## film of TiCoSb(100) [F-43m] on Mg2NF(001) [I41/amd]
ML-r2SCAN+rVV10 with HSE06 band edges results
valence offset (film less substrate): 1.34 eV

## film of Pr2O2S(0001) [P-3m1] on Ba3TiS5(001) [I4/mcm]
ML-r2SCAN+rVV10 with HSE06 band edges results
remark: 4f levels left out
valence offset (film less substrate): -1.30 eV

## F-43m ZnS(100) on P42/mnm SnO2(110)
ML-r2SCAN+rVV10 with HSE06 band edges results
valence offset (film less substrate): 1.96 eV

## film of RbSmO2(0001) [R-3m] on SnO2(110) [P42/mnm]
ML-r2SCAN+rVV10 with HSE06 band edges results
remark: 4f levels left out
valence offset (film less substrate): 2.71 eV